Estimates for ideal, clean interfaces

Within surrogate r2SCAN+rVV10, the Si2CN4(100) (Aea2)/Bi12SiO20(100) (I23) interface is found to have a work of separation W_sep of 1.4 J/m². the Pd3S(111) (Cmcm)/NbAs(001) (I4_1md) interface was studied in surrogate r2SCAN+rVV10, where its work of separation W_sep equals 3.7 J/m². Within surrogate r2SCAN+rVV10, the Co(110) (Fm-3m)/CsPbBr3(100) (Pm-3m) interface (remark: this method failed a lab check: work of separation) is found to have a work of separation W_sep of 1.3 J/m². Within surrogate r2SCAN+rVV10, K(110) on Si-ended W5Si3(110) (W5Si3 structure) (remark: this method has passed no lab check, and failed one on pairs that react) is found to have a work of separation W_sep of 1 J/m². Within surrogate r2SCAN+rVV10, the Dy(10-10) (P6_3/mmc)/Zr3GeO8(001) (I-42m) interface (remark: this method failed a lab check: work of separation) is found to have a work of separation W_sep of 3.2 J/m². the Cu3VS4(110) (P-43m)/Mg2Si(110) (Fm-3m) interface was studied in surrogate r2SCAN+rVV10, where its work of separation W_sep equals 1.1 J/m². the Co(100) (Fm-3m)/BaTe2(112) (I4/mcm) interface was studied in surrogate r2SCAN+rVV10 (remark: this method failed a lab check: work of separation), where its work of separation W_sep equals 1.6 J/m². Within surrogate r2SCAN+rVV10, I4/mcm W2B(101) on I4/mmm In(001) is found to have a work of separation W_sep of 2.8 J/m².